Estimates, from a fitted model

Columns: ML-estimated total thermal conductivity [W/(cm K)]; ML-estimated Young's modulus [GPa]
Y2Sc2Al2O9: 0.061, 241
Tb2InN3: 0.043, 208
Si2Ag6Ru3O13: 0.015, 82
RbLiBeP2O7: 0.018, 72
Ce2H2Se3S: 0.015, 55
SrEu4SO10: 0.026, 124
Li2Si3TiO9: 0.037, 146
NaAl5Ag3Sb3Te5: 0.010, 41.4
Bi0.75Sb1.25S3: 0.008, 42.8
ZrH8N2F6: 0.018, 35.5
In2Ag6Te4SeS: 0.0023, 32.6
Cu3GeAs7 (P21/m): 0.027, 93
Cu3Hf2S7: 0.014, 71
K5TiIO4: 0.010, 33.4
ScNiAs: 0.054, 185
Tl9BiS6: 0.0042, 26.7
Ca0.8Sr0.2F2: 0.043, 99
Pr2Pb2Se7: 0.0068, 64
Tm3Ga5O12: 0.070, 233
Na3SbBr6: 0.0044, 17.2
GeAsO3: 0.049, 55
monoclinic NaSc(WO4)2 (C2/c, #15): 0.030, 112
AlZnGaS4: 0.033, 77
Sr2HoPO6: 0.023, 176